formula  space group  system  method  remark  result
Rb2Cd3Ge2Se8  I-42m  -  ML-r²SCAN+rVV10  without LO-TO splitting  highest-frequency Γ mode without LO–TO splitting 291 cm-1
Ba3In2Sn4  C2/m  -  ML-DFT-r2SCAN  -  bulk modulus K 34.7 GPa
WTl<sub>2</sub>O<sub>4</sub>  P-62m  -  ML-DFT-r2SCAN  -  effective mass of a hole (m*<sub>h</sub>) 1.62 m_0
crystalline BaMoC2 on amorphous ZrO2  -  -  ML-DFT-r2SCAN  a learned potential made the glass; this method failed a lab check  effective metal work function 3.59 eV
C11H4O3S2  P21  -  ML-r²SCAN+rVV10  -  ΔE<sub>f</sub> -0.11 eV/atom
Zr<sub>x</sub>Hf<sub>1−x</sub>O<sub>2</sub> (x = 0.9) on a silicon substrate  -  -  ML-r²SCAN with hybrid band edges  a learned potential made the glass; this method failed a lab check  ΔE<sub>c</sub> (Zr<sub>0.9</sub>Hf<sub>0.1</sub>O<sub>2</sub> relative to Si) 1.11 eV
Na<sub>4</sub>As<sub>4</sub>O<sub>8</sub>N<sub>4</sub>H<sub>4</sub>·2H<sub>2</sub>O  C2/c  -  ML-DFT-r2SCAN  -  ΔE<sub>f</sub> -1.07 eV/atom
niobium monoxide contact to zinc selenide (001)  -  -  ML-DFT-r2SCAN  -  interfacial energy σ -0.83 J/m²
ZrNa<sub>2</sub>I<sub>6</sub>  P-31m  -  ML-r²SCAN+rVV10  -  average electron effective mass 3.1 m_0
Al<sub>3</sub>Os/hafnium silicate, with 4.5 O/nm² at the interface  -  -  ML-DFT-r2SCAN  a learned potential made the glass; this method failed a lab check  effective metal work function 4.06 eV
GaN<sub>6</sub>  C2  H<sub>i</sub> defect  an ML model of the study of a defect (r²SCAN, against HSE06's band edges)  further charges may be stable  energy of formation of the defect with the Fermi energy at the gap centre, in the growth limit that favours it 1.18 eV
AlCuSi  F-43m  -  ML-DFT-r2SCAN  -  shear elastic modulus 45.7 GPa